Surrogate-model predictions for possibly hypothetical materials (not calculations):

Formula; Space group; Case; Functional; Result
La3HoSi2S2O8; P-1, triclinic; -; ML-r²SCAN; energy separation between the two lowest conduction bands 0.05 eV
Sr4GeTe5; I4, tetragonal; -; ML-r2SCAN+rVV10 and r2SCAN; k²_max (thickness-shear mode) 6.3 %
Ba-Pd compound Ba4Pd; I4/mmm, tetragonal; -; ML-r²SCAN; minimum unscreened plasma energy over polarizations 1.74 eV
V-Cr-Pt compound V4Cr3Pt; P4/mmm, tetragonal; -; ML-r²SCAN; magnon bandwidth W 840 meV
Os-Tl-Rh compound Os2TlRh; P63/mmc, hexagonal; neutral Rh monovacancy (V_Rh), Rh-rich limit; ML-r²SCAN; energy of formation with atoms fixed at their unrelaxed positions 1.75 eV
Ca-La-Ni compound CaLa2Ni9; P-62m, hexagonal; -; ML-r²SCAN; maximum local moment m_max 0.43 Bohr magnetons
barium gold oxide BaAu2O4; I41/a, tetragonal; -; ML-r²SCAN; elastic tensor component C33 196 GPa
LaTbSi2Pd8; Pnma, orthorhombic; -; ML-r²SCAN; density of states at the Fermi level with spin-orbit coupling 0.365 per eV per atom